Surrogate-model predictions (not calculations).

formula & symmetry & theory & hole mass [m_e] \\
\hline
Li$_{2}$SrGeS$_{4}$ & R3c & ML-r2SCAN & 1.11 \\